Surrogate-model predictions for possibly hypothetical materials

With ML-DFT (r2SCAN), we obtain for CeGd₆Hf₉Cu₃Au₂ (Cmcm) an Im ε_inter at ħω = 2 eV of 20.

Calculations on spinel Y₂ZnS₄ (for T = 300 K) with ML-r2SCAN+rVV10 yield a frequency below which phonons contribute 90% of κ_L of 112 1/cm.

With ML-DFT (r2SCAN), we obtain for Mg2Pd4Pt2Cu (I4/mmm) a 650 nm reflectance of 63 %.

With ML-r2SCAN+U and HSE06, we obtain for ZnNi3(CO3)4 (R32) an intensity of the strongest IR band of 8746 km/mol.

Calculations on CdMn3Te4 (P-4m2) with ML-r2SCAN+rVV10 yield a frequency of the uppermost LO branch as q → 0 of 212 1/cm.

With ML-DFT (r2SCAN), we obtain for CaLa₃Sb₄ (Cmmm) a reflectivity at the bottom of the spectral dip of 28 %.

Calculations on Fr₂Rh₃O₄ (Fmmm) with ML-DFT (r2SCAN) yield an energy of the lowest plasmon mode of 3 eV.

Calculations on La2Pt3CuSn4 (P-4m2) with ML-DFT (r2SCAN) yield a lowest bare plasma energy over all polarisations of 3.9 eV.

With ML-DFT (r2SCAN), we obtain for Sc₅Mn₄ (P3̄m1) an Im ε_inter at ħω = 1.25 eV of 25.

Calculations on Si₃RhAg₂CoSn₂ (Amm2) with ML-DFT (r2SCAN) yield a fraction of daylight transmitted by a 10-nm-thick film of 19 %.

With ML-DFT (r2SCAN), we obtain for Pr₃Ru₂(CN)₂N (I4/mmm) an E_coh per atom of 6.3 eV/atom.

With ML-r2SCAN+rVV10 with HSE06 band edges, we obtain for the SiO₂(101̄0) (P3₂21)/KHoS₂(101̄4) (R3̄m) heterojunction (remark: 4f levels left out) a CBM of the film relative to the substrate of 1.7 eV.